orthorhombic ScGdO3, calculated at 300 K by ML-DFT (r2SCAN) => phonon thermal conductivity of the isotopically pure crystal 4 W/mK
V5Pr4Si4O22 [P-1], temperature: 300 by ML-DFT (r2SCAN) => Tr(κL)/3 of the isotopically pure material at 300 K (BTE, r2SCAN functional) 4 W/mK
Sc6Ga3SeO15 [R-3] by ML-DFT (r2SCAN) => Tr(κL)/3 of the isotopically pure material at 300 K (BTE, r2SCAN functional) 5 W/mK
SrGeTeS [Pmc2_1], temperature: 300 by ML-r²SCAN+rVV10 => Tr(κL)/3 of the isotopically pure material at 300 K (BTE, r2SCAN functional) 1.6 W/mK
Cr2B2CO7 [Pnma], temperature: 300 by ML-r²SCAN+rVV10 => Tr(κL)/3 of the isotopically pure material at 300 K (BTE, r2SCAN functional) 22 W/mK
sodium barium nitride (NaBaN) [Pnma] by ML-DFT (r2SCAN) => Tr(κL)/3 of the isotopically pure material at 300 K (BTE, r2SCAN functional) 1.9 W/mK
magnesium cadmium telluride (MgCdTe2) [I-42d], calculated at 300 K by ML-r²SCAN+rVV10 => phonon thermal conductivity of the isotopically pure crystal 5 W/mK
SnCuSr2Br2O3 [Cc], calculated at 300 K by ML-r²SCAN+rVV10 => phonon thermal conductivity of the isotopically pure crystal 1.4 W/mK
HgCa2S2I2 [P-1], calculated at 300 K by ML-r²SCAN+rVV10 => phonon thermal conductivity of the isotopically pure crystal 0.8 W/mK
potassium thallium palladium oxide (KTlPdO3) [P2_1/c], calculated at 300 K by ML-DFT (r2SCAN) => phonon thermal conductivity of the isotopically pure crystal 2.9 W/mK
YPSe2S2 [P-1] by ML-DFT (r2SCAN) => Tr(κL)/3 of the isotopically pure material at 300 K (BTE, r2SCAN functional) 1.7 W/mK
Zn3BRhO6 [R3m], calculated at 300 K by ML-DFT (r2SCAN) => phonon thermal conductivity of the isotopically pure crystal 21 W/mK
CdCs2GeSe4 [Pca2_1], temperature: 300 by ML-r²SCAN+rVV10 => Tr(κL)/3 of the isotopically pure material at 300 K (BTE, r2SCAN functional) 0.4 W/mK
Sr2NdNbO6 [P21/c], at 300 K by ML-DFT (r2SCAN) => phonon thermal conductivity of the isotopically pure crystal 2.1 W/mK
Ga2AlAsS3 [P1], temperature: 300 by ML-DFT (r2SCAN) => Tr(κL)/3 of the isotopically pure material at 300 K (BTE, r2SCAN functional) 14 W/mK
lead titanium oxide (PbTiO3) [I4/m] by ML-DFT (r2SCAN) => Tr(κL)/3 of the isotopically pure material at 300 K (BTE, r2SCAN functional) 1.7 W/mK